SOF2 (P2_1/c, no. 14) was studied in ML-r²SCAN+rVV10, where its electron effective mass equals 4.1 m₀.
Within ML-r²SCAN, Ca3CrN3 (Cmcm, no. 63) is found to have a shear modulus of 56 GPa.
Zn2TiO4 (Fd-3m, no. 227) (at T = 300 K) was studied in ML-r²SCAN+U, where its lattice thermal conductivity without isotope scattering equals 8.5 W/(m·K).
Sr8Pd2Sn (Immm, no. 71) was studied in ML-r²SCAN, where its bare plasma frequency ωpl equals 1.91 eV.
Within ML-r²SCAN+rVV10, melt-quenched amorphous H38Nb62 (density 2.044 g/cm³) (remark: a learned potential made the glass) is found to have an E_form of -0.06 eV per atom.
MgAu4Zn2 (I4/mmm, no. 139) was studied in ML-r²SCAN, where its compression modulus equals 115 GPa.
Within ML-r²SCAN, Zr4C2O (C2/m) is found to have a shear modulus of 109 GPa.
Magnesium replacing lutetium in pyrochlore Lu2Sn2O7 was studied in ML-r²SCAN with HSE06 band edges (remark: further charges may be stable), where its acceptor level (0/-) above Ev equals 0.96 eV.